Surrogate-model predictions (not simulated directly):

Al(111)/SrMoO4(001) (scheelite structure) stack by ML-r2SCAN+rVV10 (remark: this method failed a lab check) → separation work 0.7 J m⁻²
Sr(001)/Mo2N(100) (anti-anatase structure) stack by ML-r2SCAN+rVV10 (remark: this method failed a lab check) → separation work 1.6 J m⁻²
Co(0001)/WSi2(001) (molybdenum disilicide structure) stack by ML-r2SCAN+rVV10 (remark: this method failed a lab check) → separation work 4.1 J m⁻²
CuAu(101)/La-terminated La2SiO5(010) (X1 oxyorthosilicate structure) stack by ML-r2SCAN+rVV10 (remark: this method failed a lab check) → separation work 0.8 J m⁻²
TiN(001) on HfO2(101) (tetragonal zirconia structure) by ML-r2SCAN+rVV10 (remark: this method failed a lab check) → separation work 1.4 J m⁻²
K(110)/Si-terminated W5Si3(110) (W5Si3 structure) stack by ML-r2SCAN+rVV10 (remark: this method failed a lab check) → separation work 1.1 J m⁻²
Li(110)/LiYF4(112) (scheelite structure) stack by ML-r2SCAN+rVV10 (remark: this method failed a lab check) → separation work 0.6 J m⁻²
Rh(111)/TaN-terminated Ta2N(11−21) (ε-Fe2N structure) stack by ML-r2SCAN+rVV10 (remark: this method failed a lab check) → separation work 5.1 J m⁻²
Cu3Au(111)/O-terminated PdCoO2(0001) (delafossite structure) stack by ML-r2SCAN+rVV10 (remark: this method failed a lab check) → separation work 2.6 J m⁻²
In(101)/BN(0001) (layered boron nitride structure) stack by ML-r2SCAN+rVV10 (remark: this method failed a lab check) → separation work 0.3 J m⁻²
Os(0001)/LaGaO3(120) (orthorhombic perovskite structure) stack by ML-r2SCAN+rVV10 (remark: this method failed a lab check) → separation work 1.6 J m⁻²
Sn(100)/CaWO4(001) (scheelite structure) stack by ML-r2SCAN+rVV10 (remark: this method failed a lab check) → separation work 0.3 J m⁻²
Fe(110)/RuO2(101) (rutile structure) stack by ML-r2SCAN+rVV10 (remark: this method failed a lab check) → separation work 3.6 J m⁻²
V(110)/BN(110) (zinc blende structure) stack by ML-r2SCAN+rVV10 (remark: this method failed a lab check) → separation work 3.5 J m⁻²
Ag(111)/SiO2(0001) (quartz structure) stack by ML-r2SCAN+rVV10 (remark: this method failed a lab check) → separation work 0.3 J m⁻²
Al3Sc(111)/LiAlO2(100) (γ-LiAlO2 structure) stack by ML-r2SCAN+rVV10 (remark: this method failed a lab check) → separation work 0.5 J m⁻²